Surrogate-model predictions

Fd-3m Si(100)/R-3m KLaO2(0001); ML-predicted r2SCAN+rVV10; W_sep 0.63 J/m²
Im-3m Ta(100)/P4_2/nmc ZrO2(100); ML-predicted r2SCAN+rVV10 (remark: this method failed a lab check: work of separation); W_sep 2.38 J/m²
Fm-3m Cu(100)/R-3m NaHF2(01-12); ML-predicted r2SCAN+rVV10 (remark: this method failed a lab check: work of separation); W_sep 0.37 J/m²
P-3m1 CaMg2N2(0001)/Fm-3m LiCl(100); ML-predicted r2SCAN+rVV10; W_sep 0.36 J/m²
Pbcn FeAl3Si2(110)/Fd-3m ScNi2(111); ML-predicted r2SCAN+rVV10; W_sep 4.2 J/m²
P6/mmm ThNi2(0001)/Im-3m Nb(111); ML-predicted r2SCAN+rVV10; W_sep 4.23 J/m²
Fm-3m HoTe(100) on P63/mmc Re(10-11); ML-predicted r2SCAN+rVV10; W_sep 2.47 J/m²
P-3m1 ZrTe2(0001) on P2/c MgWO4(010); ML-predicted r2SCAN+rVV10 (remark: this method failed a lab check: work of separation); W_sep 0.27 J/m²
Pb(001)/Re-terminated ReB2(0001) interface; ML-predicted r2SCAN+rVV10 (remark: this method has passed no lab check, and failed one on pairs that react); W_sep 2.41 J/m²
Pm-3m ScPt3(100)/P6_3/mmc LaSeF(10-12); ML-predicted r2SCAN+rVV10 (remark: this method failed a lab check: work of separation); W_sep 1.68 J/m²
C2/m CuAl(10-1)/I4_1md NbP(101); ML-predicted r2SCAN+rVV10; W_sep 2.69 J/m²
I4_1/amd Mo2N(001)/Pca2_1 PtGeSe(010); ML-predicted r2SCAN+rVV10 (remark: this method failed a lab check: work of separation); W_sep 2.1 J/m²
P6_222 NbSi2(10-10)/Fd-3m LaPt2(110); ML-predicted r2SCAN+rVV10; W_sep 3.4 J/m²
P-3m1 TiTe2(0001)/I4/mmm Ca4As2O(001); ML-predicted r2SCAN+rVV10 (remark: this method failed a lab check: work of separation); W_sep 0.55 J/m²
P6_3/mmc Co(0001)/P4_12_12 SiO2(001); ML-predicted r2SCAN+rVV10 (remark: this method failed a lab check: work of separation); W_sep 1.97 J/m²
I4/mmm VNi3(112) on Cmc21 Si2N2O(010); ML-predicted r2SCAN+rVV10 (remark: this method failed a lab check: work of separation); W_sep 3.02 J/m²
Cmcm NbB(010)/Fm-3m TaN(100); ML-predicted r2SCAN+rVV10; W_sep 3.01 J/m²
Sn(100) on Ta-ended Ta2N(10−11) (ε-Fe2N structure); ML-predicted r2SCAN+rVV10 (remark: this method has passed no lab check, and failed one on pairs that react); W_sep 3.18 J/m²
Cmcm TiSi2(010)/P4/mmm MnPd(001); ML-predicted r2SCAN+rVV10; W_sep 3.41 J/m²
Cmcm Hf3AlN(001)/Cmcm NbB(010); ML-predicted r2SCAN+rVV10; W_sep 4.37 J/m²
I4/mmm Pt2Si(100)/P4/mmm MnPt(110); ML-predicted r2SCAN+rVV10; W_sep 3.36 J/m²
P4mm BaTiO3(100)/P4_2/mnm MgSb2O6(100); ML-predicted r2SCAN+rVV10; W_sep 0.82 J/m²
P63/mmc Ta4AlC3(0001) on I-42d MgGeP2(110); ML-predicted r2SCAN+rVV10 (remark: this method failed a lab check: work of separation); W_sep 3.18 J/m²
C2/m Pt3Si(10-1)/Pnnm PtO2(010); ML-predicted r2SCAN+rVV10 (remark: this method failed a lab check: work of separation); W_sep 2.74 J/m²